Estimated by a model fitted to DFT

We ran estimated r2SCAN+rVV10 on WB(001)/V3Si(100) and found that its work of separation is 4.4 J/m².
We ran estimated r2SCAN+rVV10 on Ge(110)/PbClF(001) and found that its work of separation is 0.2 J/m².